Surrogate-model predictions

## zinc-blende BN (110) on top of stannite-type Cu2CdGeTe4 (110)
ML-estimated r2SCAN+rVV10 results
interfacial work of separation: 0.43 J/m^2

## face-centered cubic Pt (100) on top of orthorhombic Ti6Ge5 (010)
ML-estimated r2SCAN+rVV10 results
interfacial work of separation: 4.93 J/m^2

## P6222 NbGe2(0001) on P-6m2 TaN(11-20)
ML-estimated r2SCAN+rVV10 results
interfacial work of separation: 3.52 J/m^2

## TiSi2 (021) [Cmcm] on top of rhombohedral GeSb2Te4 (0001)
ML-estimated r2SCAN+rVV10 results
remark: this method failed a lab check: work of separation
interfacial work of separation: 0.52 J/m^2

## cubic CoAl (110) on top of sulvanite-type Cu3TaTe4 (100)
ML-estimated r2SCAN+rVV10 results
remark: this method failed a lab check: work of separation
interfacial work of separation: 1.14 J/m^2

## trigonal La2O3 (01-11) on top of rhombohedral RbDyS2 (0001)
ML-estimated r2SCAN+rVV10 results
interfacial work of separation: 0.26 J/m^2

## orthorhombic YSi (001) on top of hcp Er (0001)
ML-estimated r2SCAN+rVV10 results
interfacial work of separation: 2.23 J/m^2

## orthorhombic Hf3AlN (001) on top of hexagonal YCu5 (0001)
ML-estimated r2SCAN+rVV10 results
interfacial work of separation: 3.13 J/m^2